Values estimated by a neural network for known or invented materials.

Calculations on ScBiSe2 [No. 166] with ML-r2SCAN meta-GGA (remark: probably metallic, and in good metals electrons carry most of the heat) yield an amorphous limit of the lattice thermal conductivity of 0.421 W/(m·K). Calculations on InBr3O9 [No. 9] with ML-r2SCAN meta-GGA yield an amorphous limit of the lattice thermal conductivity of 0.608 W/(m·K). With ML-r2SCAN meta-GGA, we obtain for SnSiF6 [C2/c] an amorphous limit of the lattice thermal conductivity of 0.811 W/(m·K). With ML-r2SCAN meta-GGA, we obtain for Y2TiTh4Ge3 [P-4m2] (remark: probably metallic, and in good metals electrons carry most of the heat) an amorphous limit of the lattice thermal conductivity of 0.515 W/(m·K). Calculations on ScRhHfGa2 [I-4m2] with ML-r2SCAN meta-GGA (remark: probably metallic, and in good metals electrons carry most of the heat) yield an amorphous limit of the lattice thermal conductivity of 0.748 W/(m·K). With ML-r2SCAN meta-GGA, we obtain for Sr3Si3SnGe2C6 [No. 5] an amorphous limit of the lattice thermal conductivity of 1.13 W/(m·K). With ML-r2SCAN meta-GGA, we obtain for dicesium trisulfide [No. 14] an amorphous limit of the lattice thermal conductivity of 0.299 W/(m·K). With ML-r2SCAN meta-GGA, we obtain for MnZn5Mo8Rh5W [P4/mmm] (remark: probably metallic, and in good metals electrons carry most of the heat) an amorphous limit of the lattice thermal conductivity of 1.09 W/(m·K). With ML-r2SCAN meta-GGA, we obtain for AgCa2Ge3 [No. 70] (remark: probably metallic, and in good metals electrons carry most of the heat) an amorphous limit of the lattice thermal conductivity of 0.704 W/(m·K). With ML-r2SCAN meta-GGA, we obtain for Mg2Te5Ga3N2 [No. 65] (remark: probably metallic, and in good metals electrons carry most of the heat) an amorphous limit of the lattice thermal conductivity of 0.490 W/(m·K). With ML-r2SCAN meta-GGA, we obtain for Cu3Nb [No. 221] (remark: probably metallic, and in good metals electrons carry most of the heat) an amorphous limit of the lattice thermal conductivity of 1.01 W/(m·K). Calculations on AuCaSb [No. 194] with ML-r2SCAN meta-GGA (remark: probably metallic, and in good metals electrons carry most of the heat) yield an amorphous limit of the lattice thermal conductivity of 0.463 W/(m·K).